Properties predicted by machine learning for possibly hypothetical materials:

We ran ML-HSE06+SOC on the ZnTe/CdSe0.75S0.25 heterojunction, pseudomorphic on In0.625Ga0.375As(110) (remark: this method failed a lab check) and found that its ΔEv (ZnTe relative to CdS0.25Se0.75) is 0.96 eV. We ran ML-HSE06+SOC on the Ga0.4375In0.5625As/In0.3125Al0.625Ga0.0625As heterojunction, pseudomorphic on Ge(001) (remark: this method failed a lab check) and found that its ΔEv (In0.5625Ga0.4375As relative to In0.3125Al0.625Ga0.0625As) is 0.41 eV.